A fitted model's guesses for real and hypothetical materials (not first-principles results).

formula, symmetry, theory, onset of direct absorption at 10 per μm [eV]
Sn2O3S, "Pm, #6", ML-r2SCAN+rVV10 shifted to the HSE06 gap, 3.84
NaDyS2 (sodium dysprosium sulfide), "R-3m, #166", ML-r2SCAN shifted to the HSE06 gap, 4.10
Na3Mn2NbRe2O14, "I4/mmm, #139", ML-r2SCAN shifted to the HSE06 gap, 3.22
FrLi2(OH)3, P21/m, ML-r2SCAN shifted to the HSE06 gap, 6.95
Mn2HfSnO6 (manganese hafnium tin oxide), "R3, #146", ML-r2SCAN+U shifted to the HSE06 gap, 4.92
KAg2MnH6 (potassium silver manganese hydride), "P-1, #2", ML-r2SCAN+U+rVV10 shifted to the HSE06 gap, 2.95
RbAgMoBr6, P312, ML-r2SCAN+U+rVV10 shifted to the HSE06 gap, 1.24
Na2TiSe3 (sodium titanium selenide), "C2/m, #12", ML-r2SCAN shifted to the HSE06 gap, 1.89
IrNdO3 (iridium neodymium oxide), "C2/m, #12", ML-r2SCAN shifted to the HSE06 gap, 3.21
BaMgWF7 (barium magnesium tungsten fluoride), "P21/c, #14", ML-r2SCAN+U shifted to the HSE06 gap, 8.09
C10F10Cl6CoN2, "P-1, #2", ML-r2SCAN+rVV10 shifted to the HSE06 gap, 5.23
LiMgBeAlTe4, "I-4, #82", ML-r2SCAN+rVV10 shifted to the HSE06 gap, 3.90